Approximate values from a learned model for real and hypothetical materials (not simulated directly).

ML-r2SCAN gives Te6O [Pmc2_1] an E_form of -0.09 eV per atom.